{"formula": "amorphous La0.9Mg0.1O2.35 on GaN", "xc": "ML-r²SCAN with hybrid band edges", "remark": "a learned potential made the glass; this method failed a lab check", "conduction band discontinuity (La0.9Mg0.1O2.35 relative to GaN) [eV]": 1.94}
{"formula": "trigonal cesium bismuth bromide", "sg": "P-3m1", "case": "Fe_Bi defect", "xc": "ML-HSE06", "remark": "further charges may be stable", "trap level E_t − E_v (+/0) [eV]": 0.01}
{"formula": "rhombohedral Cu6V2SiC", "sg": "R-3m", "xc": "ML-HSE06", "predicted energy gap [eV]": 0.00}
{"formula": "orthorhombic Ir2Tm3Si3", "sg": "Cmcm", "xc": "ML-HSE06", "remark": "4f levels left out", "predicted energy gap [eV]": 0.00}
{"formula": "monoclinic La3AsGe3(20-1) surface", "sg": "C2/m", "xc": "ML-r2SCAN", "vacuum work function [eV]": 2.54}
{"formula": "β-Al0.75In0.5Ga0.75O3/β-Al0.25Ga1.75O3 heterojunction on a (001) β-AlIn0.25Ga0.75O3 substrate", "xc": "an ML model of a dielectric-dependent hybrid with spin–orbit coupling", "remark": "this method failed a lab check", "barrier height for holes going from β-Al0.75In0.5Ga0.75O3 to β-Al0.25Ga1.75O3 [eV]": 0.13}
{"formula": "monoclinic Al2Se2O7(130) surface", "sg": "C2/c", "xc": "ML-RPBE", "energy of adsorption of OH (GGA-RPBE) [eV]": 1.50}
{"formula": "amorphous Ti0.44Al0.29Ta0.14Si0.13O1.925", "xc": "ML-r2SCAN", "remark": "a learned potential made the glass", "formation energy [eV atom⁻¹]": -2.97}